# ML estimates for real and hypothetical materials

At the ML-r²SCAN level, MgGa4SiP6 (C222) shows a net spin moment of 0.00 Bohr magnetons per atom.